# Neural-network predictions for possibly hypothetical materials (not first-principles results)

ML-HSE06 + spin-orbit coupling run on interface of GaAsP (68.75% P) with Al0.5Ga0.5As0.25P0.75, pseudomorphic on GaAs(001) (remark: this method failed a lab check) finished: conduction band offset (Al0.5Ga0.5As0.25P0.75 relative to GaAs0.3125P0.6875) = -0.2 eV
ML-HSE06 + spin-orbit coupling run on interface of InAlAs (31.25% In) with CdMgSe (25% Cd), pseudomorphic on InP(001) (remark: this method failed a lab check) finished: conduction band offset (Cd0.25Mg0.75Se relative to In0.3125Al0.6875As) = -0.2 eV
ML-HSE06 + spin-orbit coupling run on In0.25Al0.75Sb/In0.3125Al0.1875Ga0.5As0.75Sb0.25 on CdSe(001) (remark: this method failed a lab check) finished: conduction band offset (In0.3125Al0.1875Ga0.5As0.75Sb0.25 relative to In0.25Al0.75Sb) = -0.9 eV
ML-HSE06 + spin-orbit coupling run on interface of AlGaAs (37.5% Al) with InGaP (37.5% In), pseudomorphic on GaAs(001) (remark: this method failed a lab check) finished: conduction band offset (In0.375Ga0.625P relative to Al0.375Ga0.625As) = -0.1 eV